A fitted model's guesses

ML-r2SCAN gives Cu with Ti in solid solution (400 K) a grain-boundary segregation free energy ΔG_seg of -0.5 eV.